Neural-network predictions for real and hypothetical materials.

Calculations on Gd$_2$CuSiRuO$_{10}$ (P2$_1$) with ML-r²SCAN yield an electronic contribution to the dielectric constant from r2SCAN of 6.84.
Calculations on HgZn$_2$Be$_2$S$_5$ (Cmc2$_1$) with ML-r2SCAN and r2SCAN+rVV10 yield an ε$_∞$ of 5.71.
Calculations on AgIn$_5$Te$_4$Se$_4$ (Pmmn) with ML-r²SCAN yield an electronic contribution to the dielectric constant from r2SCAN of 8.02.
Calculations on FePdTeO$_6$ (C2) with ML-HSE06, on the structure from r2SCAN+U yield a high-frequency dielectric constant (HSE06) of 6.16.
With ML-HSE, we obtain for MgBa$_2$As$_2$ (P$\bar{1}$) an ε$_∞$ of 7.68.
Calculations on MnInGaAlO$_6$ (Pna2$_1$) with ML-r²SCAN yield an electronic contribution to the dielectric constant from r2SCAN of 4.24.
Calculations on Rb$_2$AcPuO$_6$ (P2/m) with ML-HSE yield an ε$_∞$ of 3.79.
Calculations on BaScSbO$_6$ (P312) with ML-HSE yield an ε$_∞$ of 3.36.